Rough figures, taken from calculations and perturbed at random.

The value we adopt for the approximate hybrid DFT (HSE06) (0/−) acceptor level below the conduction band of a defect pair of Be incorporated on the B sublattice and the As vacancy in cubic BAs (F-43m) (remark: Be_B–v_As(-1) can rearrange into a lower defect; Be_B–v_As can rearrange into a lower defect) is 1.03 eV.
For a defect pair of the O vacancy and the O vacancy in wurtzite BeO (P63mc), approximate hybrid DFT (HSE06) gives the (+/0) donor level below the conduction band as about 5.5 eV.
The (+/0) donor level below the conduction band obtained with approximate hybrid DFT (HSE06) for a defect pair of a substitutional Se impurity and a substitutional Zn impurity in c-Si is 1.0 eV.
For the (3+/2+) triple donor level below the conduction band of a defect pair of vanadium incorporated on the Si sublattice and a C self-interstitial in 4H-SiC, approximate hybrid DFT (HSE06) yields about 2.5 eV.
With approximate hybrid DFT (HSE06), the (2−/3−) triple acceptor level below the conduction band for Ti on Hf's site next to interstitial H in HfO2 (Pca21) is 0.8 eV.
In the approximate hybrid DFT (HSE06) description of a defect pair of Zr incorporated on the Si sublattice and a K interstitial defect in quartz (SiO2) (P3221) (remark: the host may rearrange around Zr_Si–K_i(-1); Zr_Si–K_i(-1) may not be converged), the (+/−) transition level below the conduction band is 1.95 eV.
The approximate hybrid DFT (HSE06) (2+/0) transition level below the conduction band for F on C's site next to vanadium (V, which isn't a vacancy) on Si's site in 4H-SiC (P63mc) is about 1.42 eV.
For the (2−/3−) triple acceptor level below the conduction band for a defect pair of P incorporated on the Si sublattice and the Si vacancy in 4H-SiC (P63mc) (remark: P_Si–v_Si can rearrange into a lower defect), the approximate hybrid DFT (HSE06) value is about 0.9 eV.
With exchange and correlation described by approximate hybrid DFT (HSE06), the (2+/0) transition level below the conduction band for F on O's site next to F on O's site in Si2N2O (Cmc21) is about 2.78 eV.
In the case of a defect pair of La incorporated on the Zr sublattice and La incorporated on the Zr sublattice in zircon (ZrSiO4), the (2+/0) transition level below the conduction band from approximate hybrid DFT (HSE06) is about 5.9 eV.
If you need the (−/2−) double acceptor level below the conduction band for a defect pair of Be incorporated on the Ga sublattice and the Ga vacancy in CuAu-type In0.5Ga0.5As (alloy with ordered site occupancy) (remark: Be_Ga–v_Ga(-1) can rearrange into a lower defect; Be_Ga–v_Ga can rearrange into a lower defect), approximate hybrid DFT (HSE06) gives about 0.30 eV.
The entry for a defect pair of Ca incorporated on the Al sublattice and the O vacancy in alpha-Al2O3 (R-3c) records the approximate hybrid DFT (HSE06) (0/−) acceptor level below the conduction band as about 3.6 eV.
Next is N on O's site next to N on O's site in theta-Al2O3 (C2/m), where approximate hybrid DFT (HSE06) puts the (2+/0) transition level below the conduction band at about 4.93 eV.
